Estimates for ideal, clean interfaces

formula  method  remark  result
D022 NbGa$_3$(101) on a hexagonal LaZn$_5$(0001) substrate  ML-predicted r2SCAN+rVV10  -  work per unit area to separate the interface into two free surfaces 2.85 J m⁻²
Ti$_5$Si$_3$(10$\bar{1}$0) (Mn5Si3 structure) covered by Ti(0001)  ML-predicted r2SCAN+rVV10  this method has passed no lab check, and failed one on pairs that react  reversible work per unit area to separate the interface into two free surfaces 4.32 J m⁻²
Fd-3m PrPt2(110) on P63/mmc Nb2AlC(10-10)  ML-predicted r2SCAN+rVV10  -  work per unit area to separate the interface into two free surfaces 2.78 J m⁻²
BaF$_2$(110) (fluorite structure) covered by Zn(0001)  ML-predicted r2SCAN+rVV10  this method failed a lab check: a work of adhesion's change between two substrates  reversible work per unit area to separate the interface into two free surfaces 0.41 J m⁻²
cubic Ag$_3$PO$_4$(100) on an orthorhombic PtGeSe(010) substrate  ML-predicted r2SCAN+rVV10  -  work per unit area to separate the interface into two free surfaces 1.19 J m⁻²
monoclinic TaSb$_2$(20$\bar{1}$) on a cubic NiAl(110) substrate  ML-predicted r2SCAN+rVV10  -  work per unit area to separate the interface into two free surfaces 1.63 J m⁻²
Pnma Ni2Si(001) on P4/nmm InBi(001)  ML-predicted r2SCAN+rVV10  -  work per unit area to separate the interface into two free surfaces 1.35 J m⁻²
hexagonal ScB$_2$(11$\bar{2}$0) on a tetragonal Mo$_2$B(001) substrate  ML-predicted r2SCAN+rVV10  -  work per unit area to separate the interface into two free surfaces 4.5 J m⁻²
hexagonal MgB$_2$(10$\bar{1}$1) on a tetragonal GeO$_2$(101) substrate  ML-predicted r2SCAN+rVV10  this method failed a lab check: work of separation  work per unit area to separate the interface into two free surfaces 2.76 J m⁻²
cubic HfN(100) on a B2 TiRe(100) substrate  ML-predicted r2SCAN+rVV10  -  work per unit area to separate the interface into two free surfaces 6.74 J m⁻²
CsCl-type TmTl(111) on a tetragonal Zr$_2$Ni(110) substrate  ML-predicted r2SCAN+rVV10  -  work per unit area to separate the interface into two free surfaces 3.2 J m⁻²
Fm-3m InTe(100) on Fm-3m ThN(111)  ML-predicted r2SCAN+rVV10  -  work per unit area to separate the interface into two free surfaces 2.17 J m⁻²
cubic AuZn(100) on a cubic CsBr(110) substrate  ML-predicted r2SCAN+rVV10  this method failed a lab check: work of separation  work per unit area to separate the interface into two free surfaces 0.42 J m⁻²
hexagonal Ti(0001) on a C15 LuIr$_2$(111) substrate  ML-predicted r2SCAN+rVV10  -  work per unit area to separate the interface into two free surfaces 5.59 J m⁻²
cubic LaMg$_2$(111) on a cubic ZrN(100) substrate  ML-predicted r2SCAN+rVV10  -  work per unit area to separate the interface into two free surfaces 1.7 J m⁻²
tetragonal MoSi$_2$(001) on a L10 NbIr(101) substrate  ML-predicted r2SCAN+rVV10  -  work per unit area to separate the interface into two free surfaces 4.16 J m⁻²
Fm-3m ScB12(111) on Fm-3m MgSe(100)  ML-predicted r2SCAN+rVV10  this method failed a lab check: work of separation  work per unit area to separate the interface into two free surfaces 0.9 J m⁻²
TiB(210) (FeB structure) covered by Nb(110)  ML-predicted r2SCAN+rVV10  this method has passed no lab check, and failed one on pairs that react  reversible work per unit area to separate the interface into two free surfaces 4.37 J m⁻²
tetragonal YSi$_2$(001) on a hexagonal NiSb(10$\bar{1}$0) substrate  ML-predicted r2SCAN+rVV10  -  work per unit area to separate the interface into two free surfaces 1.75 J m⁻²
tetragonal Hf$_3$Ge(100) on a fcc Co(100) substrate  ML-predicted r2SCAN+rVV10  -  work per unit area to separate the interface into two free surfaces 4.06 J m⁻²
Pm-3m FeNi3(100) on Fd-3m LuRh2(100)  ML-predicted r2SCAN+rVV10  -  work per unit area to separate the interface into two free surfaces 3.82 J m⁻²
Fm-3m CoSi2(110) on P-4m2 InGaSb2(100) [zincblende (110)]  ML-predicted r2SCAN+rVV10  this method failed a lab check: work of separation  work per unit area to separate the interface into two free surfaces 1.57 J m⁻²
WC-type MoP(10$\bar{1}$1) on a tetragonal TiAlN$_2$(001) [rock salt (100)] substrate  ML-predicted r2SCAN+rVV10  -  work per unit area to separate the interface into two free surfaces 2.95 J m⁻²
fcc Pb(111) on a cubic V$_3$Sn(111) substrate  ML-predicted r2SCAN+rVV10  -  work per unit area to separate the interface into two free surfaces 2.28 J m⁻²
hexagonal VB$_2$(10$\bar{1}$1) on a cubic TiIr$_3$(110) substrate  ML-predicted r2SCAN+rVV10  -  work per unit area to separate the interface into two free surfaces 4.51 J m⁻²
orthorhombic Cu$_2$GeTe$_3$(010) on an orthorhombic Pt$_3$Ge$_2$(100) substrate  ML-predicted r2SCAN+rVV10  -  work per unit area to separate the interface into two free surfaces 1.57 J m⁻²
Pnma TiB(001) on Pbcn Rh2S3(100)  ML-predicted r2SCAN+rVV10  this method failed a lab check: work of separation  work per unit area to separate the interface into two free surfaces 3.63 J m⁻²
HfO$_2$(210) (polar orthorhombic hafnia structure) covered by Al(001)  ML-predicted r2SCAN+rVV10  this method failed a lab check: a work of adhesion's change between two substrates  reversible work per unit area to separate the interface into two free surfaces 1.31 J m⁻²
rock-salt HgPo(100) on an orthorhombic Ca$_3$VN$_3$(100) substrate  ML-predicted r2SCAN+rVV10  this method failed a lab check: work of separation  work per unit area to separate the interface into two free surfaces 1.04 J m⁻²
Pnma YScO3(100) on Cc Cu2SiSe3(010)  ML-predicted r2SCAN+rVV10  -  work per unit area to separate the interface into two free surfaces 1.35 J m⁻²
fluorite-type PtIn$_2$(110) on a tetragonal FePt(100) substrate  ML-predicted r2SCAN+rVV10  -  work per unit area to separate the interface into two free surfaces 3.22 J m⁻²
R-3m RbHoSe2(11-20) on P63mc CdS(10-10)  ML-predicted r2SCAN+rVV10  -  work per unit area to separate the interface into two free surfaces 0.63 J m⁻²